# ML estimates for materials that may not exist

[ML-HSE06] amorphous Si11Se46Te43 (remark: a learned potential made the glass): predicted bandgap energy with band tails omitted = 1.63 eV
[ML-r2SCAN] amorphous As72Al25Sc3 oxynitride with 27% N (remark: a learned potential made the glass): predicted band gap including tail states = 2.69 eV
[ML-HSE06] glassy Mg₃₂.₄Si₁₃.₉O₄₀.₈N₁₂.₉ (remark: a learned potential made the glass): predicted band gap including tail states = 3.84 eV
[ML-r2SCAN] amorphous Sb93Al7 oxide (remark: a learned potential made the glass): predicted band gap including tail states = 2.38 eV
[ML-HSE06] glassy Si₂₉.₃La₈.₃O₄₄.₉N₁₇.₅ (remark: a learned potential made the glass): predicted band gap including tail states = 4.53 eV
[ML-r2SCAN] glassy Al-Si-Y-O (cation ratio Al:Si:Y = 55:29:16) (remark: a learned potential made the glass): predicted band gap including tail states = 4.45 eV
[ML-r²SCAN+D3] glassy germanium-antimony-tellurium-selenium (17 at.% Ge, 9 at.% Sb, 45 at.% Te and 29 at.% Se) (remark: a learned potential made the glass): predicted bandgap energy with band tails omitted = 1.16 eV
[ML-r2SCAN] glassy Si-Y-Ti-O (cation ratio Si:Y:Ti = 59:26:15) (remark: a learned potential made the glass): predicted band gap including tail states = 3.40 eV
[ML-HSE06] glassy Si₂₉.₇Mg₄.₉Sc₃O₄₉.₃N₁₃.₁ (remark: a learned potential made the glass): predicted band gap including tail states = 4.56 eV
[ML-HSE06] amorphous Si72Ta28 oxide (remark: a learned potential made the glass): predicted band gap including tail states = 5.36 eV
[ML-r²SCAN+D3] glassy gallium-antimony-selenium-sulfur (7 at.% Ga, 42 at.% Sb, 11 at.% Se and 40 at.% S) (remark: a learned potential made the glass): predicted bandgap energy with band tails omitted = 1.47 eV
[ML-r2SCAN] glassy Te₃₇.₅O₃₇.₅N₂₅ (remark: a learned potential made the glass): predicted band gap including tail states = 1.72 eV
[ML-r²SCAN+D3] glassy arsenic-selenium (48 at.% As and 52 at.% Se) (remark: a learned potential made the glass): predicted bandgap energy with band tails omitted = 1.64 eV
[ML-r2SCAN] glassy Si₃₀.₅Ta₄.₆O₅₀N₁₄.₉ (remark: a learned potential made the glass): predicted band gap including tail states = 2.59 eV
[ML-r2SCAN] glassy La₂₁.₂Si₁₆.₆O₅₆.₆N₅.₆ (remark: a learned potential made the glass): predicted band gap including tail states = 3.82 eV
[ML-HSE06] glassy La₂₀.₅Si₁₀.₅Al₉.₃O₄₇.₈N₁₁.₉ (remark: a learned potential made the glass): predicted band gap including tail states = 4.19 eV